MgZn$_{2}$Cu$_{2}$Ni (Pmm2) was studied in ML-DFT (r2SCAN), where its formation enthalpy equals -0.12 eV per atom.